Formula & Symmetry & Functional & ε(0) \\
\hline
WIn$_{2}$Ca$_{3}$O$_{9}$ & No. 71 & ML-r2SCAN meta-GGA & 29.3 \\
Li3InF6 & P21/c & ML-r2SCAN meta-GGA & 9.4 \\
MnAlZr2O5N & P31m & ML-r2SCAN+U and HSE06 & 16.9 \\
BeMg$_{2}$S$_{3}$ & No. 43 & ML-r2SCAN+rVV10 & 7.0 \\
Sr$_{2}$GaTaO$_{6}$ (strontium gallium tantalate) & No. 87 & ML-r2SCANh & 25.4 \\
LuCsO$_{2}$ & No. 166 & ML-r2SCAN meta-GGA & 17.3 \\
SrRbSbS$_{4}$ & No. 62 & ML-r2SCAN and r2SCAN+rVV10 & 8.9 \\
CuLi$_{2}$AsS$_{4}$ & No. 82 & ML-r2SCAN and r2SCAN+rVV10 & 8.4 \\
YLaO$_{2}$Se & No. 11 & ML-r2SCAN meta-GGA & 16.0 \\
RbI$_{2}$·2H$_{2}$O & No. 15 & ML-r2SCAN meta-GGA & 7.4 \\
Ga$_{4}$SiO$_{8}$ & No. 12 & ML-r2SCAN meta-GGA & 11.0 \\
Cd$_{3}$K$_{2}$Te$_{4}$ & No. 62 & ML-r2SCAN and r2SCAN+rVV10 & 11.2 \\